Values estimated by a neural network for possibly hypothetical materials:

[ML-r²SCAN] tetragonal Pr2Be2GeS7 (space group P-421m), (101) slab, from the bulk band edges (remark: 4f levels left out): ionization potential = 6.16 eV
[ML-r²SCAN] monoclinic CaP2 (space group P21/c), (010) slab, from the bulk band edges: ionization potential = 3.31 eV
[ML-HSE] triclinic CuMnF6 (space group P-1), (011) slab, from the bulk band edges: ionization potential = 10.30 eV
[ML-r²SCAN] monoclinic RbLi3(O2)2 (space group C2/m), (001) slab, from the bulk band edges: ionization potential = 2.47 eV
[ML-r2SCAN+rVV10] trigonal Ga4As2S3 (space group P-3m1), (02-21) slab, from the bulk band edges: ionization potential = 5.66 eV
[ML-r2SCAN+rVV10] orthorhombic HfNb2O7 (space group Ima2), (100) slab, from the bulk band edges: ionization potential = 7.42 eV
[ML-HSE] tetragonal AgCd2AlS4 (space group I-42m), (100) slab, from the bulk band edges: ionization potential = 7.11 eV
[ML-r2SCAN+rVV10] tetragonal Mg5TeSe4 (space group I-4m2), (001) slab, from the bulk band edges: ionization potential = 6.80 eV
[ML-HSE] orthorhombic CsNbB2O6 (space group Pmn21), (110) slab, from the bulk band edges: ionization potential = 6.99 eV
[ML-HSE] rhombohedral CsIn2CoF10 (space group R-3), (41-50) slab, from the bulk band edges: ionization potential = 10.50 eV
[ML-HSE] trigonal CdBr2 (space group P-3m1), (10-10) slab, from the bulk band edges: ionization potential = 8.01 eV
[ML-r²SCAN] orthorhombic Sc2GeO5 (space group Pnma), (001) slab, from the bulk band edges: ionization potential = 7.41 eV
[ML-HSE] Zr3Ta3Mn6CuO26 (space group P-31m), (0001) surface, from the bulk band edges: ionization potential = 8.19 eV
[ML-r2SCAN+rVV10] triclinic HgGaCl4 (space group P-1), (011) slab, from the bulk band edges: ionization potential = 7.58 eV
[ML-r²SCAN] AcS2 (space group Pnma), (210) surface, from the bulk band edges: ionization potential = 4.73 eV
[ML-HSE] orthorhombic PrMoB4 (space group Pbam), (010) slab, from the bulk band edges (remark: 4f levels left out): ionization potential = 4.11 eV
[ML-r2SCAN+U] triclinic Sn2MoO6 (space group P-1), (201) slab, from the bulk band edges: ionization potential = 6.32 eV
[ML-HSE] orthorhombic RhPTe (space group Pca21), (120) slab, from the bulk band edges: ionization potential = 5.34 eV
[ML-HSE] tetragonal Cs2AsCl5 (space group I4mm), (110) slab, from the bulk band edges: ionization potential = 6.50 eV
[ML-HSE] SrZrO3 (space group C2/m), (11-2) surface, from the bulk band edges: ionization potential = 6.50 eV
[ML-HSE] CsCuO(O2) (space group P21/c), (101) surface, from the bulk band edges: ionization potential = 5.39 eV
[ML-HSE] V2W3O14 (space group P1), (01-1) surface, from the bulk band edges: ionization potential = 9.42 eV
[ML-HSE] monoclinic NiFeInO4 (space group Pc), (010) slab, from the bulk band edges: ionization potential = 6.55 eV
[ML-r²SCAN] M'-TmTaO4, (010) slab, from the bulk band edges (remark: 4f levels left out): ionization potential = 8.14 eV
[ML-HSE] rhombohedral Rb4BeP2 (space group R-3m), (01-15) slab, from the bulk band edges: ionization potential = 2.51 eV
[ML-HSE] triclinic C18H20Cu2As2N2O4S2 (space group P-1), (10-1) slab, from the bulk band edges: ionization potential = 5.48 eV
[ML-HSE] orthorhombic SrBe2Si2O7 (space group Pmn21), (120) slab, from the bulk band edges: ionization potential = 8.31 eV
[ML-HSE] orthorhombic Rb2Mg2PAu4F15 (space group Aea2), (100) slab, from the bulk band edges: ionization potential = 7.38 eV
[ML-r2SCAN+rVV10] tetragonal CaY2Se4 (space group I-42d), (100) slab, from the bulk band edges: ionization potential = 4.99 eV
[ML-r²SCAN] tetragonal GaCrTaO6 (space group P42nm), (100) slab, from the bulk band edges: ionization potential = 7.11 eV
[ML-HSE] tetragonal Cd2GeO3F2 (space group I4/m), (100) slab, from the bulk band edges: ionization potential = 8.55 eV
[ML-HSE] Sc2B3N5 (space group Imm2), (010) surface, from the bulk band edges: ionization potential = 5.09 eV